ML-HSE06 predicts that Mg2ZnTe3O12 (P-31m) (remark: without LO-TO splitting) has an ω_max(Γ) of 790 cm^-1. ML-r2SCAN gives Y3NiAlS7 (P63) (remark: without LO-TO splitting) an ω_max(Γ) of 485 cm^-1.